Neural-network predictions for possibly hypothetical materials (not simulated directly):

With ML-r2SCAN with HSE06 band edges, we obtain for Al_Ti in TiAs2O7 (No. 15) (remark: further charges may be stable) an acceptor ionization energy (0/1−) of 1.24 eV.
Calculations on a dilute Sb solute in Ga (I41/amd) with ML-DFT (r2SCAN) yield a heat of solution ΔH_sol from the pure element of 0.73 eV.
Calculations on CaHf0.25Sn0.75O3/NaNbO3 on Ba0.5Ca0.5Hf0.5Ti0.5O3(001) with an ML model of a dielectric-dependent hybrid+SOC (remark: this method failed a lab check) yield an electron barrier from the first layer into the second layer of -1.61 eV.
With ML-DFT (r2SCAN), we obtain for HfZr3Sn2 (No. 99) a bulk modulus of 109 GPa.
With ML-r2SCAN+U, we obtain for SrLaMnRhO6 (R3) a hole effective mass of 1.61 m_e.
With ML-r2SCAN+rVV10 with HSE06 band edges, we obtain for Pd_Ag in CaLaAgTe3 (No. 11) (growth conditions giving the lowest defect formation energy) (remark: further charges may be stable) a ΔHf (EF = E_VBM + Eg/2) of 0.83 eV.
Calculations on the (3-1-21) surface plane of NaTi8O13 (No. 148) with ML-DFT (r2SCAN) yield a surface energy of 1.09 J m-2.
Calculations on the (101) surface of K4AgSb2Cl12 (P4/mmm) with ML-DFT (r2SCAN) yield a surface energy of 0.13 J m-2.